Estimates, from a fitted model

compound | ML-estimated energy gap [electronvolts]
CsTl0.864In0.036Cl3: 2.46
Ba₃MoNb₀.₉₄Ta₀.₀₆O₈.₅: 3.36
Na₀.₁₆K₀.₈₄Ag₂PS₄: 2.91
cubic Ho₁.₉₅Dy₀.₀₅Sn₂O₇ (Fd-3m, #227): 4.83
TlAlGeSe₄: 2.05
ZrTa0.92V0.08N3: 1.63
TiIrAl₀.₀₆Sb₀.₉₄: 1.85
cubic Cu₃NbS₃.₉₂Se₀.₀₈ (P-43m, #215): 2.55
BiOBr₀.₃₉I₀.₆₁: 1.83
Ag₂SrSn₀.₇Ge₀.₃S₄: 1.70
P₄H₁₀LaOAl₂Cl: 3.58
AgMg₃AsS₆: 2.47
Ga₁.₅Cu₀.₂₆Se₂.₇₄: 1.79
TaTl₂Ag₀.₂Na₀.₈S₄: 2.31
Al₀.₉₂In₀.₀₈N: 5.14
PbGa₃ZrDy₉O₂₂: 4.04